Estimates, from a fitted model

For each compound: ML-estimated shear modulus G [GPa]; ML-estimated melting temperature [K]; ML-estimated compression modulus [gigapascals]; ML-estimated highest phonon frequency [cm⁻¹]
LuB = 75 2056 110 657
WTaTi = 76 2502 200 284
Ho6Pt2Sn = 29.2 1760 74 168
In2SbP = 27.1 962 58 313
GaAlTb3 = 34.2 1299 59 248
Ti15Ge2Ir5 = 77 2022 170 352
Ba0.42Ni4Sb7.42Pb4.58 = 36.1 981 71 201
Fe0.51Ni3.49 = 85 1653 190 303
VCu2O4 = 38.7 1265 90 865
SbRu2 = 70 1727 190 269
I4/mmm ZrPd8 = 60 1792 180 210
HfTi9Al3N5 = 119 2243 180 594
Al0.68Ga0.12Ni6.32Nb0.88 = 86 1593 200 310
AlPtAu2 = 36.4 1253 190 233
Cu3Co = 54 1239 150 274
Ga2V4Dy2BaO17 = 42.3 1552 90 945
Ga2SrSm2O7 = 83 1861 160 704
TiNbAs = 83 2259 160 321
Ru2S2O (P-1, No. 2) = 73 1421 170 581
Ca10Si17 = 38.3 1414 62 434
Tb2Te3 = 27.5 1797 54 161
K2Sb4O11 = 54 1567 110 857
YB2Ni2 = 76 1728 160 670
Ti3Ge2Si (P63/mmc, No. 194) = 85 1861 140 424